Properties predicted by machine learning for materials that may not exist

With ML-DFT (r2SCAN), we obtain for the scandium bismuth silicide Sc4BiSi2 (#63) an interband imaginary permittivity ε″ at 2 eV of 17.
Calculations on the tungsten vanadium selenide WVSe4 (#81) with ML-r2SCAN+rVV10 yield an E(lowest non-FM order) − E(FM) of -3 meV per magnetic atom.
Calculations on intermetallic Co5Ni (#214) with ML-DFT (r2SCAN) yield an interband imaginary permittivity ε″ at 5 eV of 4.6.
Calculations on BaAuSi3 (I4mm) with ML-DFT (r2SCAN) yield an interband imaginary permittivity ε″ at 1.5 eV of 18.
Calculations on Nd2SiBiSe2 (#59) with ML-r2SCAN+rVV10 yield an elastic modulus c13 of 40 GPa.
Calculations on Zr2Tb4Se5S5 (#62) with ML-DFT (r2SCAN) yield an energy separation between the two highest valence bands of 0.05 eV.
With ML-r2SCAN and PBEsol+U, we obtain for FeAu2SiSe4 (#121) a peak electromechanical coupling k² of the shear thickness mode of 2 %.
With ML-DFT (r2SCAN), we obtain for intermetallic DyAl3 (#166) a reflectivity for light of wavelength 550 nm of 60 %.
With ML-DFT (r2SCAN), we obtain for BaNi2Fe2N4 (P21/m) an unscreened Drude ħω_p of 1.8 eV.
With ML-DFT (r2SCAN), we obtain for TaLa5N4F2 (#38) a Debye temperature θ_D of 343 K.
With ML-r2SCAN+rVV10, we obtain for P3221 SiO2(01-11) on I41/amd HfSiO4(110) a minimum interfacial distance of 1.7 Å.
With ML-DFT (r2SCAN), we obtain for intermetallic Sc3Pd4Mg (#123) a Debye sound velocity v_D of 2.6 km/s.